Estimated by a model fitted to DFT

beta-SiC, Si-site Be paired with C-site Nb (Be(Si)–Nb(C))
functional: ML-estimated HSE06
remark: shallow levels aren't counted
(+1/0) donor level above the valence band: 0.64 eV

wurtzite GaN (P63mc), C on N's site next to Y on Ga's site
functional: surrogate HSE06
remark: shallow levels aren't counted
(+3/0) transition level above the valence band: 0.31 eV

orthorhombic HfO2 (Pca2_1, No. 29), O-site N paired with O-site N (N(O)–N(O))
functional: ML-HSE06
remark: shallow levels aren't counted
(+4/+3) transition level above the valence band: 1.53 eV

wurtzite AlN (P6_3mc, No. 186), Al-site Ca paired with the C interstitial (Ca(Al)–C(i))
functional: surrogate HSE06
remark: shallow levels aren't counted
(−1/−2) double acceptor level above the valence band: 4.19 eV

B4 ZnO, K interstitial paired with the vanadium interstitial
functional: estimated HSE06
remark: shallow levels aren't counted
(+4/+3) transition level above the valence band: 0.85 eV

α-Al2O3 (R-3c), Hf on Al's site next to interstitial Cl
functional: estimated HSE06
remark: shallow levels aren't counted
(−1/−2) double acceptor level above the valence band: 7.61 eV

HfSiO4 (I41/amd), Al on Si's site next to Cl on O's site
functional: estimated HSE06
remark: shallow levels aren't counted
(+3/+2) triple donor level above the valence band: 0.25 eV

monoclinic ordered Hf0.5Zr0.5O2 (Pc, No. 7), Zr-site Ta paired with Zr-site Ta (Ta(Zr)–Ta(Zr)), an ordered alloy
functional: surrogate HSE06
remark: shallow levels aren't counted
(−3/−4) transition level above the valence band: 5.43 eV